Surrogate-model predictions

Formula, Theory, Remark, Interfacial work of separation [J/m^2]
cubic CuBr(110)/tetragonal ZnSiAs2(110) stack, estimated r²SCAN+rVV10, -, 0.9
hexagonal Nb3S4(10-10)/cubic KBr(100) stack, estimated r²SCAN+rVV10, this method failed a lab check: work of separation, 0.8
hexagonal NbGe2(0001)/hexagonal Ho(10-11) stack, estimated r²SCAN+rVV10, -, 3.07
I4/m Zr5Te4(100) on Pnma YFeO3(001), estimated r²SCAN+rVV10, this method failed a lab check: work of separation, 1.35
orthorhombic BaMgF4(010)/monoclinic Cu2GeSe3(010) stack, estimated r²SCAN+rVV10, -, 0.41
orthorhombic Ru2Si(010)/cubic CdS(110) stack, estimated r²SCAN+rVV10, this method failed a lab check: work of separation, 1.57
tetragonal CoSn2(110)/rhombohedral BaGeF6(11-20) stack, estimated r²SCAN+rVV10, this method failed a lab check: work of separation, 0.32
cubic ScPt(110)/cubic LaSe(100) stack, estimated r²SCAN+rVV10, -, 1.3
tetragonal Sn(100)/tetragonal PrSF(001) stack, estimated r²SCAN+rVV10, this method failed a lab check: work of separation, 0.56
trigonal TiSe2(0001)/hexagonal LaCu2(10-10) stack, estimated r²SCAN+rVV10, -, 1.79
R-3m CaCN2(01-12) on R-3c LaAlO3(10-14), estimated r²SCAN+rVV10, -, 1.07
Ca(111) on C(0001) (graphite structure), estimated r²SCAN+rVV10, this method failed its lab check, 0.73
cubic TmTl(100)/cubic HfN(100) stack, estimated r²SCAN+rVV10, -, 2.24
orthorhombic FeAl6(100)/tetragonal IrO2(100) stack, estimated r²SCAN+rVV10, -, 4.68
orthorhombic NiSi(001)/cubic C(100) stack, estimated r²SCAN+rVV10, this method failed a lab check: work of separation, 3.43
Pn-3m Ag2O(110) on Pnma LaLuO3(001), estimated r²SCAN+rVV10, -, 1.49
Cc Cu2SiSe3(010) on F-43m SiGe(110), estimated r²SCAN+rVV10, -, 1.94
hexagonal Ti2InN(0001)/cubic AlAs(110) stack, estimated r²SCAN+rVV10, this method failed a lab check: work of separation, 2.79
cubic Cu(111)/trigonal CdAs2O6(10-10) stack, estimated r²SCAN+rVV10, this method failed a lab check: work of separation, 1.77
trigonal Ni2In3(0001)/hexagonal BaAg5(0001) stack, estimated r²SCAN+rVV10, -, 1.9
Pm-3m LaPd3(100) on Fddd TiSi2(010), estimated r²SCAN+rVV10, -, 3.55
orthorhombic TiSi(110)/orthorhombic ZrSi(001) stack, estimated r²SCAN+rVV10, -, 2.63
P63/mmc Cr2AlC(10-10) on P4/mmm PdHg(101), estimated r²SCAN+rVV10, -, 1.79
tetragonal Sr3SiO5(100)/monoclinic Ag2ZnSiO4(010) stack, estimated r²SCAN+rVV10, -, 1.25
hexagonal Ho(10-10)/tetragonal V5Si3(110) stack, estimated r²SCAN+rVV10, -, 3.58
orthorhombic Na2PtO2(011)/orthorhombic GeSe(100) stack, estimated r²SCAN+rVV10, -, 0.52
Fddd Ag2SO4(001) on Fm-3m Rb2Se(111), estimated r²SCAN+rVV10, -, 0.44
Co(0001) on Ca-ended CaSnO3(010) (orthorhombic perovskite structure), estimated r²SCAN+rVV10, this method failed a lab check: a work of adhesion's change between two substrates, 1.18
hexagonal Os(10-11)/tetragonal TiSb2(110) stack, estimated r²SCAN+rVV10, -, 4.26
tetragonal CoGa3(111)/rhombohedral Bi3Se4(0001) stack, estimated r²SCAN+rVV10, -, 0.91
R-3m SnSb2Te4(0001) on P63/mmc LiO(10-10), estimated r²SCAN+rVV10, -, 0.26
trigonal Sb2Te(0001)/rhombohedral Ca2PI(0001) stack, estimated r²SCAN+rVV10, this method failed a lab check: work of separation, 0.18